Estimates, from a fitted model

Columns: ML-estimated direct gap [electronvolts]; ML-estimated shear modulus G [GPa]; ML-estimated thermal conductivity [W/(cm K)]; ML-estimated formation energy [eV/atom]; ML-estimated fusion temperature [K]
ScSiTe3 | 1.27 17.0 0.0181 -0.80 1237
GaO3Tm | 5.57 86 0.073 -3.1 2139
Ge0.01Sn0.99S | 1.29 21.4 0.0133 -0.53 1085
Ni0.97Zn0.03O [No. 225] | 3.94 90 0.203 -1.3 2136
C2Ga2Gd | 2.21 91 0.172 -0.32 1759
Mg2C | 2.84 88 0.203 -0.06 1838
Pb0.88Sn0.12S | 0.76 27.6 0.0095 -0.50 1170
Ba2ScBrO3 | 5.07 34.8 0.0203 -3.3 1874
Tm6HfO11 | 5.95 80 0.0336 -3.9 2622
germanium monoxide | 3.17 32.5 0.064 -1.4 1023
PrZnAuO4 | 2.77 49.0 0.0274 -1.9 1514
FeHoNiSe3 | 0.76 29.9 0.0135 -1.0 1377
Ga1.41Fe0.59O3 | 3.29 85 0.078 -2.1 1744
As4Cs3Sb3Se12 | 1.55 9.5 0.0054 -0.49 753
Cd2Na4O5 | 2.83 29.7 0.0267 -1.4 1087
Co2Se7Te2 | 0.84 30.5 0.0166 -0.25 932
K2O11Ta4 | 4.48 67 0.0271 -3.0 1935
Ge3P3Rh | 1.43 73 0.092 -0.41 1254
BaS6Sr5 | 4.25 32.7 0.0404 -2.4 2304
AlN0.95O0.05 | 5.88 127 0.58 -1.7 2731
Ca5Nb4O15 | 4.45 68 0.0193 -3.2 2006
K2O3Rb2 | 3.30 11.9 0.0124 -1.3 866
AgSe3SnTm | 1.53 23.4 0.0061 -1.0 1212
GaB3N4 | 6.20 192 0.275 -1.1 1678
Sn0.1Ge0.9S | 1.54 20.1 0.0107 -0.35 817
(CH3NH3)3Se2Cl9 | 3.72 5.6 0.0096 -0.43 374
Sb3Ge2Cd2P | 0.65 23.7 0.0234 -0.06 790
Ce3La6N5S6 | 1.48 37.3 0.0158 -2.2 1942
AgS3SrTm | 2.94 32.0 0.0123 -1.8 1574
Au4Se4Ti | 1.06 16.1 0.0051 -0.35 966
WSeBr4 | 1.74 7.2 0.0105 -0.52 523
AsCsS4Sr | 3.06 10.0 0.0092 -1.2 1026